# Approximate values from a learned model (not calculations)

[ML-r²SCAN] scandium gallium oxide (ScGaO₃) (Pnma): vibrational free energy (50 K) = 69.4 meV/atom
[ML-r²SCAN] Ti5ON4 (R-3m): vibrational free energy (50 K) = 70.3 meV/atom
[ML-r²SCAN] Ca2ScPd2 (Immm): vibrational free energy (50 K) = 23.8 meV/atom
[ML-r²SCAN] CuGe₂InS₄ (Pmn2₁): vibrational free energy (50 K) = 33.7 meV/atom
[ML-r²SCAN] barium manganese hafnium oxide (Ba₃MnHf₂O₉) (P3̄m1): vibrational free energy (50 K) = 56.1 meV/atom
[ML-r2SCAN+U] cesium lanthanum oxide (CsLaO₃) (R3̄c): vibrational free energy (50 K) = 40.3 meV/atom
[ML-r²SCAN] Ni₂Sn₄PdRh₆Au₃ (C2): vibrational free energy (50 K) = 24.3 meV/atom
[ML-r²SCAN] strontium calcium silver antimonide (SrCaAg₂Sb₂) (C2/c): vibrational free energy (50 K) = 18.3 meV/atom
[ML-r2SCAN+rVV10] calcium indium tin selenide (CaIn₄SnSe₈) (R3m): vibrational free energy (50 K) = 20.8 meV/atom
[ML-r2SCAN+rVV10] RbTaS2 (C2/c): vibrational free energy (50 K) = 34.4 meV/atom
[ML-r²SCAN] FrAuH3 (I4/mmm): vibrational free energy (50 K) = 112.1 meV/atom
[ML-r²SCAN] calcium diamide (P2₁/c): vibrational free energy (50 K) = 191.3 meV/atom
[ML-r2SCAN+U] Sr₃LiSc₄CoO₁₄ (P2₁): vibrational free energy (50 K) = 63.5 meV/atom
[ML-r²SCAN] Ba₆Gd₃Ge₃O₁₆ (Pmn2₁): vibrational free energy (50 K) = 51.4 meV/atom
[ML-r²SCAN] calcium zirconium oxide (CaZr₅O₁₁) (P2/m): vibrational free energy (50 K) = 66.8 meV/atom
[ML-r²SCAN] magnesium rhodium oxide (Mg₂Rh₂O₅) (Pbam): vibrational free energy (50 K) = 72.6 meV/atom
[ML-r2SCAN+U] strontium cobalt niobium oxide (Sr₃CoNb₂O₉) (P3̄m1): vibrational free energy (50 K) = 57.0 meV/atom
[ML-r2SCAN+U] SnTe₂O₅ (Pbcn): vibrational free energy (50 K) = 56.0 meV/atom
[ML-r2SCAN+U] iron niobium molybdenum oxide (FeNbMoO₇) (P1̄): vibrational free energy (50 K) = 70.6 meV/atom
[ML-r2SCAN+U] SSbO₅ (C2/c): vibrational free energy (50 K) = 86.4 meV/atom
[ML-r²SCAN] intermetallic SrAgAuIn (P6₃): vibrational free energy (50 K) = 14.7 meV/atom
[ML-r2SCAN+rVV10] RbBPh4 (I4̄2m): vibrational free energy (50 K) = 208.4 meV/atom
[ML-r2SCAN+rVV10] OsSbOF9 (P21/c): vibrational free energy (50 K) = 58.9 meV/atom
[ML-r2SCAN+U] KCeP₄O₁₂ (P2₁): vibrational free energy (50 K) = 93.8 meV/atom
[ML-r2SCAN+U] Ni₅(SO₃)₄Cl₂ (P1̄): vibrational free energy (50 K) = 75.8 meV/atom
[ML-r²SCAN] terbium scandium manganese phosphide (TbScMnP₂) (P4₂/mmc): vibrational free energy (50 K) = 37.9 meV/atom
[ML-r²SCAN] MgPNS₂ (P3̄): vibrational free energy (50 K) = 68.5 meV/atom
[ML-r²SCAN] SbAsSe₃ (P2₁/c): vibrational free energy (50 K) = 22.3 meV/atom
[ML-r²SCAN] intermetallic Mn₃In (P6₃/mmc): vibrational free energy (50 K) = 27.0 meV/atom
[ML-r²SCAN] KGe(CO3)F (P-6c2): vibrational free energy (50 K) = 80.6 meV/atom
[ML-r²SCAN] Lu2Ge2O7 (C2/m): vibrational free energy (50 K) = 69.1 meV/atom
[ML-r2SCAN+U] B₃CoO₆ (Cmc2₁): vibrational free energy (50 K) = 117.7 meV/atom